{"formula": "tetragonal lithium cadmium gallium oxide (LiCd2GaO4)", "sg": "#82", "xc": "ML-DFT-r2SCAN", "estimated VBM–CBM gap [eV]": 1.45}
{"formula": "PbRe on amorphous HfO2 with 4.5 O/nm² between them", "xc": "ML-DFT-r2SCAN", "remark": "a learned potential made the glass", "W_sep (unrelaxed) [J m⁻²]": 1.67}
{"formula": "orthorhombic potassium nitride (KN8)", "sg": "#70", "xc": "ML-r2SCAN+rVV10", "shear modulus μ [GPa]": 7.5}
{"formula": "amorphous As10Ge9Se76Ti5", "xc": "ML-r2SCAN+rVV10", "remark": "a learned potential made the glass", "mass per unit volume [g/cm^3]": 4.26}
{"formula": "monoclinic lanthanum scandium titanium oxide (La2ScTiO6)", "sg": "#14", "case": "temp. 300 K", "xc": "ML-r2SCAN+U", "isotope-pure lattice thermal conductivity (LTC) [W m-1 K-1]": 4.4}
{"formula": "orthorhombic Fe2W3O12", "case": "interchange of one Fe atom and one W atom, charge: 0", "xc": "ML-DFT-r2SCAN", "energy cost of swapping two nearby atoms [eV]": 3.61}
{"formula": "monoclinic barium nickel chromium oxide (Ba2NiCrO5)", "sg": "#9", "xc": "ML-DFT-HSE06", "estimated VBM–CBM gap [eV]": 2.39}
{"formula": "amorphous Si55Ca36Al9 oxynitride with 37% N", "xc": "ML-DFT-r2SCAN", "remark": "a learned potential made the glass", "dielectric constant κ (static)": 9.8}
{"formula": "non-crystalline 61.4SiO2·32.8BaO·5.8Al2O3", "xc": "ML-r2SCAN+rVV10", "remark": "a learned potential made the glass", "mass per unit volume [g/cm^3]": 3.57}
{"formula": "trigonal cobalt sulfide (CoS)", "sg": "#164", "case": "(0001) face", "xc": "ML-r2SCAN+D4", "work function φ [eV]": 5.39}
{"formula": "amorphous Hf74Si17Zr9 oxynitride with 18% N", "xc": "ML-r2SCAN+rVV10", "remark": "a learned potential made the glass", "formation energy relative to the pure elements [eV per atom]": -3.20}
{"formula": "amorphous Se56Zr27B17 oxide", "xc": "ML-DFT-r2SCAN", "remark": "a learned potential made the glass", "dielectric constant κ (static)": 10.4}
{"formula": "Zr0.69Cr0.31 glass", "xc": "ML-DFT-r2SCAN", "remark": "a learned potential made the glass; the modulus is about 15% above a fully relaxed glass's", "elastic modulus [GPa]": 67}
{"formula": "tetragonal ordered CuGa0.5In1.5", "sg": "#115", "xc": "ML-r2SCAN, from the Fermi surface", "mean plasma energy ħω_p [eV]": 8.12}
{"formula": "Ba2Mg18Cr3In", "sg": "Pmmm", "case": "(001) surface", "xc": "ML-DFT-r2SCAN", "surface energy per unit area [J m⁻²]": 0.69}
{"formula": "triclinic lithium hafnium titanium sulfide (Li12Hf2TiS12)", "sg": "#1", "xc": "ML-DFT-r2SCAN", "estimated VBM–CBM gap [eV]": 1.95}